{"compound": "orthorhombic As2 Cu2 O7(0 0 1) slab", "space_group": "P21212, #18", "method": "ML-r2SCAN", "E_vac − E_VBM [eV]": 7.50}
{"compound": "Ac4FeGa3O12", "space_group": "R-3c", "method": "ML-r2SCAN+U and HSE06", "high-frequency dielectric constant": 4.46}
{"compound": "Sr2Ga22RhAu", "space_group": "C2/m", "method": "ML-r2SCAN", "bare plasma frequency ωpl [eV]": 4.38}
{"compound": "Si0.5Ge0.375Sn0.125/SiGe (62.5% Ge), (001) orientation, at the in-plane lattice constant of Ge", "method": "ML-HSE06 with spin–orbit coupling", "remark": "this method failed a lab check", "valence-band offset (Si0.5Ge0.375Sn0.125 minus Si0.375Ge0.625) [eV]": -0.01}
{"compound": "In0.1875Al0.625Ga0.1875As/InGaAs (12.5% In), (001) orientation, at the in-plane lattice constant of GaAs", "method": "ML-HSE06 with spin–orbit coupling", "remark": "this method failed a lab check", "conduction-band offset (In0.125Ga0.875As minus In0.1875Al0.625Ga0.1875As) [eV]": -0.41}
{"compound": "monoclinic Hg1 O17 Si5 Y4", "space_group": "P21/m, #11", "method": "ML-r2SCAN", "hole mass [m₀]": 7.8}
{"compound": "orthorhombic Ge1 O4 V2", "space_group": "Pnma, #62", "method": "ML-r2SCAN+U", "shear modulus [GPa]": 61}
{"compound": "orthorhombic Ag1 B8 Sb6 Sc1", "space_group": "Pmm2, #25", "method": "ML-r2SCAN", "predicted electronic band gap [eV]": 0.00}
{"compound": "InAs0.9375Sb0.0625/GaAs0.0625Sb0.9375 on InP(110)", "method": "ML-HSE06 with spin–orbit coupling", "remark": "this method failed a lab check", "valence-band offset (InAs0.9375Sb0.0625 minus GaAs0.0625Sb0.9375) [eV]": -0.53}
{"compound": "Ge33Si22Se45 glass", "method": "ML-r2SCAN+rVV10", "remark": "a learned potential made the glass", "Young's modulus (Y) [GPa]": 34.5}
{"compound": "monoclinic Ge1 O7 V2", "space_group": "C2/c, #15", "method": "ML-r2SCAN+U", "bulk modulus [GPa]": 125}
{"compound": "I4/mmm Ba2ZrO4(001) on P4/nmm CaHBr(001)", "method": "ML-r2SCAN+rVV10 with HSE06 band edges", "valence-band offset (Ba2ZrO4 minus CaHBr) [eV]": 2.43}
{"compound": "Th10Ti3Mn2O30", "space_group": "P212121", "method": "ML-r2SCAN+U", "formation energy [eV/atom]": -3.65}
{"compound": "triclinic Ca1 Cu1 O10 Se4", "space_group": "P-1, #2", "method": "ML-r2SCAN+U", "predicted electronic band gap [eV]": 2.29}
{"compound": "PbZr0.25Sn0.75O3/KTa0.75Nb0.25O3, (001) orientation, at the in-plane lattice constant of SrTiO3", "method": "an ML model of a dielectric-dependent hybrid with spin–orbit coupling", "remark": "this method failed a lab check", "valence-band offset (PbZr0.25Sn0.75O3 minus KTa0.75Nb0.25O3) [eV]": 0.85}
{"compound": "monolayer α-In2Se3 (tetrahedral In down) on Pd(100)", "method": "ML-r2SCAN+rVV10 with HSE06 band edges", "remark": "this method failed a lab check", "φBn [eV]": 0.42}
{"compound": "Zr80Te20 glass (at.%)", "method": "ML-r2SCAN", "remark": "a learned potential made the glass; the modulus is about 15% above a fully relaxed glass's", "Young's modulus (Y) [GPa]": 74}
{"compound": "monoclinic copper cadmium gallium sulfide CuCdGaS3", "space_group": "Cm, #8", "system": "point defect Li(Cd)", "method": "ML-r2SCAN with HSE06 band edges", "remark": "further charges may be stable", "(0/-) acceptor level above the valence band [eV]": 0.14}
{"compound": "RuSc on amorphous Al2O3 with 2 O/nm² between them", "method": "ML-r2SCAN", "remark": "a learned potential made the glass", "work of adhesion Wad for rigid separation [J m⁻²]": 3.52}
{"compound": "RbHTe", "space_group": "Amm2", "method": "ML-r2SCAN+rVV10", "formation energy [eV/atom]": -0.66}
{"compound": "Ge31Si32Se37 glass", "method": "ML-r2SCAN+D3", "remark": "a learned potential made the glass", "predicted electronic band gap ignoring tail states [eV]": 1.48}
{"compound": "orthorhombic Ag2BaSnSe4(001) on an orthorhombic K2S3(110) substrate, coincidence cell 2", "method": "ML-r2SCAN+rVV10", "remark": "this method failed a lab check", "work of separation W_sep [J m⁻²]": 0.36}
{"compound": "KMgF3(110)/Ag(001) interface", "method": "ML-r2SCAN+rVV10 with HSE06 band edges", "φBn [eV]": 3.33}
{"compound": "Os3Ta on amorphous SiO2", "method": "ML-r2SCAN", "remark": "a learned potential made the glass; this method failed a lab check", "effective metal work function [eV]": 4.35}
{"compound": "hexagonal barium manganese tantalum oxide Ba3MnTa2O9", "space_group": "P63/mmc, #194", "method": "ML-r2SCAN", "low-frequency dielectric constant": 29.6}
{"compound": "AlN(11−20)/Ir(111) interface", "method": "ML-r2SCAN+rVV10 with HSE06 band edges", "φBn [eV]": 3.34}
{"compound": "tetragonal Y-Mg-Zr-Au compound YMg2ZrAu4", "space_group": "P4/mmm, #123", "method": "ML-r2SCAN", "shear modulus [GPa]": 30.1}
{"compound": "trigonal Fr3 H2 I1", "space_group": "P-3m1, #164", "method": "ML-r2SCAN+rVV10", "formation energy [eV/atom]": -0.70}
{"compound": "TaP3", "space_group": "Imm2", "method": "ML-HSE06", "predicted electronic band gap [eV]": 0.00}
{"compound": "amorphous Si23Ge7Te60S10", "method": "ML-r2SCAN with HSE06's shift", "remark": "a learned potential made the glass; this method failed a lab check", "predicted optical band gap (Tauc) [eV]": 0.91}
{"compound": "orthorhombic La-Cu-Au compound La4Cu3Au", "space_group": "Pmm2, #25", "method": "ML-r2SCAN", "bare plasma frequency ωpl [eV]": 3.38}
{"compound": "amorphous Cr65In35 oxide", "method": "ML-r2SCAN", "remark": "a learned potential made the glass", "dielectric constant κ (static)": 12.4}